Surrogate-model predictions

1. rutile TiO2 (P42/mnm), La on Ti's site next to interstitial Mn: surrogate DFT-HSE06 binding energy (positive if they attract) (La_Ti(-1) + Mn_i(+1) → La_Ti–Mn_i(0)) 0.21 eV
2. 2H-AlN, vacancy–As defect pair (V_{Al}–As_{Al}): ML-estimated DFT-HSE06 binding energy (positive if they attract) (As_Al(+2) + v_Al(0) → As_Al–v_Al(+2)) 0.62 eV
3. monoclinic ZrO₂, Cl–Ba defect pair (Cl_{O}–Ba_{Zr}): ML-predicted DFT-HSE06 binding energy (positive if they attract) (Ba_Zr(-2) + Cl_O(+1) → Ba_Zr–Cl_O(-1)) 1.1 eV
4. ordered Hf₀.₅Zr₀.₅O₂ (No. 7), N–F defect pair (Nᵢ–Fᵢ), ordered arrangement of the alloy atoms: ML-DFT-HSE06 binding energy (positive if they attract) (F_i(0) + N_i(+2) → F_i–N_i(+2)) 1.16 eV
5. θ-Al₂O₃, vanadium at an interstitial site paired with Cl substituting for O: surrogate DFT-HSE06 binding energy (positive if they attract) (Cl_O(+1) + vanadium_i(-1) → Cl_O–vanadium_i(0)) 1.29 eV
6. monoclinic HfO2 (P21/c), Sn on Hf's site next to interstitial Cr: ML-estimated DFT-HSE06 binding energy (positive if they attract) (Sn_Hf(-2) + Cr_i(-1) → Sn_Hf–Cr_i(-3)) 0.04 eV
7. 4H-SiC, Ni at an interstitial site paired with vanadium substituting for C: surrogate DFT-HSE06 binding energy (positive if they attract) (Fermi level at mid-gap) 0.71 eV
8. Si-I, Co–Pt defect pair (Coᵢ–Pt_{Si}): ML-estimated DFT-HSE06 binding energy (positive if they attract) (Pt_Si(-1) + Co_i(0) → Pt_Si–Co_i(-1)) 1.22 eV
9. hexagonal La₂O₃ (No. 164), La–Ta defect pair (Laᵢ–Ta_{La}): ML-estimated DFT-HSE06 binding energy (positive if they attract) (Ta_La(+1) + La_i(+1) → Ta_La–La_i(+2)) 1.08 eV
10. alpha-GaN, N–Cd defect pair (Nᵢ–Cd_{Ga}): surrogate DFT-HSE06 binding energy (positive if they attract) (Cd_Ga(0) + N_i(+2) → Cd_Ga–N_i(+2)) 1.79 eV
11. quartz-type GeO₂, H–Cd defect pair (Hᵢ–Cd_{Ge}): estimated DFT-HSE06 binding energy (positive if they attract) (between neutral defects) 5 eV
12. low quartz (SiO₂), S–F defect pair (S_{O}–F_{O}): ML-DFT-HSE06 binding energy (positive if they attract) (F_O(-1) + S_O(0) → F_O–S_O(-1)) 0.72 eV
13. zinc-blende ZnS (No. 216), Na–In defect pair (Naᵢ–In_{Zn}): ML-DFT-HSE06 binding energy (positive if they attract) (In_Zn(+1) + Na_i(+1) → In_Zn–Na_i(+2)) -0.39 eV
14. monoclinic Ga₂O₃, Sr–Hf defect pair (Sr_{Ga}–Hf_{Ga}): ML-estimated DFT-HSE06 binding energy (positive if they attract) (Fermi level at mid-gap) 0.5 eV
15. zinc-blende InP, Y–As defect pair (Y_{In}–As_{P}): ML-DFT-HSE06 binding energy (positive if they attract) (Fermi level at the valence band's top) -0.02 eV
16. 2H-MoS2 (P63/mmc), Be on Mo's site next to Be on Mo's site: ML-estimated DFT-HSE06 binding energy (positive if they attract) (Fermi level at the conduction band's bottom) -1.36 eV
17. B3 AlAs, Zr–W defect pair (Zr_{Al}–W_{Al}): ML-DFT-HSE06 binding energy (positive if they attract) (W_Al(0) + Zr_Al(0) → W_Al–Zr_Al(0)) 0.65 eV
18. InGaZnO₄ (No. 10), F–Zr defect pair (Fᵢ–Zr_{In}), ordered arrangement of the alloy atoms: ML-estimated DFT-HSE06 binding energy (positive if they attract) (Zr_In(+1) + F_i(+1) → Zr_In–F_i(+2)) 0.01 eV